# Approximate values from a learned model for known or invented materials

Formula; Space group; System; Functional; Remark; Result
Li3SiS; R-3m, no. 166; -; ML-r²SCANh; -; formation energy from the elements -1.0 eV per atom
amorphous Ca45Ge36Al10Ga9 oxide; -; -; ML-r²SCAN+rVV10; a learned potential made the glass; per-atom formation energy -2.6 eV per atom
Li2MnGaO6; C2, no. 5; -; ML-r2SCAN; -; effective mass of electrons 3 mₑ
glassy Si36.3B1.1O39.4N23.2; -; -; ML-r²SCAN with HSE06's shift; "a learned potential made the glass; this method failed a lab check"; predicted Tauc-plot optical bandgap 5.3 eV
BaSn4O9; P321, no. 150; -; ML-r2SCAN; -; effective mass of electrons 0.3 mₑ
InSb; P63mc, no. 186; Co_{In}, in the growth that favours it most; ML-r²SCAN+rVV10 with HSE06 band edges; further charges may be stable; midgap formation energy 1.5 eV
Ag2HfCl6; P-31m; -; ML-HSE06; -; predicted band gap 4.0 eV
AgAu2Ge2Si3P6; I-42m, no. 121; -; ML-r2SCAN; -; predicted band gap 0.5 eV
BaFeSn3; I4mm, no. 107; -; ML-r2SCAN; -; resistivity ρ at 300 K 44 μΩ cm
Pt2P; Pnma, no. 62; -; ML-r2SCAN; -; orientation-averaged linear expansion coefficient α(300 K) 10 10⁻⁶/K
ScTi2Al2 (201) surface; P4/mbm, no. 127; -; ML-PBEsol; -; WF 4.1 eV
Fe2CoSn; F-43m, no. 216; -; ML-r2SCAN; -; ωp 6.1 eV
MgZrSe3; P21/m; (201) surface, from the bulk band edges; ML-HSE06; -; ionisation energy 6.0 eV
La4Sn3O12; P1, no. 1; -; ML-r2SCAN; -; hole effective mass 8 mₑ
Cs3Mo2Cl9; P63/mmc; at 300 K; ML-r²SCAN+U+rVV10; -; phonon thermal conductivity of the isotopically pure crystal 0.6 W/m-K
W2Fe6C; Cmmm, no. 65; -; ML-HSE06; -; predicted band gap 0.0 eV
NaAg2Sn4; I4/mmm; -; ML-r2SCAN; -; K0 52 GPa
CaDy2O4; Pnma, no. 62; -; ML-PBE0; -; static dielectric constant 25
SrIn7; Fm-3m, no. 225; -; ML-r2SCAN; -; formation energy from the elements -0.2 eV per atom
2L-MgNiSe4; -; -; ML-r²SCAN+rVV10; this method failed a lab check; work of separation 0.37 J/m^2
ZnO/In0.25Ga0.75N heterostructure on a (0001) InN substrate; -; -; ML-HSE06 + SOC; this method failed a lab check; band offset CBM(In0.25Ga0.75N) − CBM(ZnO) -0.2 eV
film of tetragonal CuGaS2 (110) on tetragonal LaCuOS (001); -; -; ML-r²SCAN+rVV10; this method failed a lab check; work of separation 1.0 J/m^2
Ta2Ni2Rh (110) surface; P4/mbm, no. 127; -; an ML model of the study of adsorption in HSE06 (starting from r²SCAN's structures); -; E_ads(H) from HSE06 -1.0 eV
K2Li4Sc2P2C4O19; C2/c; -; ML-HSE06; -; electronic part of the relative permittivity (εel) 2.5